Approximate values: calculated results with some random noise added.

With the approximate r²SCAN functional, the monovacancy formation energy for Zn migration by the vacancy mechanism in Cu (Fm-3m, fcc, on Cu's site, paired with a vacancy of Cu) works out to 0.58 eV.
Going by approximate r²SCAN, the migration barrier along [0 0 1] for migration of the indium interstitial in Al₂O₃ (No. 167, corundum, q=+1) should be about 1.2 eV.
Question: For migration of the Ga_W–V_W pair in W (No. 229, bcc), what is the three-dimensional migration energy in approximate r²SCAN? Answer: about 1.79 eV.
The predicted change in electron Schottky barrier height for As for Si in plane 5 (site 1, with 4 Si as neighbours) at a contact of amorphous Ti0.50Si0.50 on Si, sample 1, using approximate r²SCAN (VASP, relaxed), is about -0.39 eV.
The predicted Schottky barrier to the valence band for the interface between LaPd₃ and 3C-SiC(001) (remark: this method failed its lab check), using approximate r²SCAN with HSE06 band edges, is about 1.7 eV.
Next is the junction between MgSTe (87.5% Te) and CdSeTe (31.25% Te), strained to MgS₀.₁₈₇₅Te₀.₈₁₂₅ (001), where approximate HSE06 + spin-orbit coupling puts the VBM of MgS₀.₁₂₅Te₀.₈₇₅ relative to CdSe₀.₆₈₇₅Te₀.₃₁₂₅ at about -0.40 eV.
The highest solute-jump saddle-point energy Esp that approximate r²SCAN assigns to migration of the Sn_Y–V_Y pair in YOF (No. 166, rhombohedral, q=-2) is about 2.49 eV.
For a system consisting of the junction between InAsSb (87.5% Sb) and InAlSb (81.25% In), strained to In₀.₈₁₂₅Al₀.₁₈₇₅Sb (001) (remark: a layer has next to no gap), the approximate HSE06 + spin-orbit coupling CBM of In₀.₈₁₂₅Al₀.₁₈₇₅Sb relative to InAs₀.₁₂₅Sb₀.₈₇₅ is about 0.6 eV.
The value we adopt for the approximate HSE06 binding energy for neutral defects (energy cost of separating the pair) of Si on C's site next to vanadium (V, which isn't a vacancy) on Si's site in 4H-SiC (P63mc) is 0.3 eV.
The table lists the approximate HSE06 E(Ge site, 1st atomic layer of Si₀.₂₅Ge₀.₇₅) − E(main interface site) for B_Ge or B_Si at the Ge/Si₀.₂₅Ge₀.₇₅(001) heterointerface (1.59×10¹⁴ per cm²) (remark: the alloy is an ordered stand-in) as about -0.02 eV.
Q: What is the approximate r²SCAN+rVV10 unrelaxed work of separation W_sep for Fe(110)/single-layer MoTe₂? A: 1.32 J m-2.
As for MoSSe/MoS₂ bilayer, the CBM of MoSSe relative to MoS₂ with approximate r²SCAN+rVV10 with HSE06 band edges comes out at about 0.1 eV.
What does approximate r²SCAN give for the (+4/+2) thermodynamic transition level above the valence band edge of hafnium on the lanthanum site paired with silicon on the lanthanum site in A-type La₂O₃ (remark: the host may rearrange around Hf_La–Si_La(+4))? -0.56 eV.
Here the CBM of ZrSe₃ relative to ZnGeP₂ for monoclinic ZrSe₃(001) on a tetragonal ZnGeP₂(110) substrate is given by approximate r²SCAN+rVV10 with HSE06 band edges as -1.40 eV.
Result for Ag(001) on a Bi₂O₃(010) substrate, approximate r²SCAN+rVV10 with HSE06 band edges level, Schottky barrier to the conduction band: about 1.16 eV.
At the approximate r²SCAN level, the Gibbs free energy of grain boundary segregation for Tc solute in Mo at 400 K is about -0.6 eV.
Density functional theory with approximate r²SCAN+rVV10 with HSE06 band edges puts the VBM of CuAlS₂ relative to ScTaO₄ for tetragonal CuAlS₂(110) on a monoclinic ScTaO₄(110) substrate at 2.4 eV.
